Rough figures, taken from calculations and perturbed at random

Formula & Symmetry & System & Method & Remark & Result \\
\hline
low quartz (silica) & - & complex formed by a N-on-O substitution and Li at an interstitial site & approximate DFT-HSE06 & - & ε(+/0) − Ev 2.01 eV \\
β-silicon nitride & No. 176 & vacant N site & approximate DFT-HSE06 & - & ε(3+/+) − Ev 0.65 eV \\
monoclinic hafnia & No. 14 & complex formed by a Ca-on-Hf substitution and a Ta-on-Hf substitution & approximate DFT-HSE06 & the host may rearrange around Ca_Hf–Ta_Hf(+1) & ε(+/−) − Ev 0.96 eV \\
bixbyite In2O3 & Ia-3 & C on O's site next to F on O's site & approximate DFT-HSE06 & the host may rearrange around C_O–F_O(+5); C_O–F_O(+5) may not be converged & ε(5+/3+) − Ev 1.77 eV \\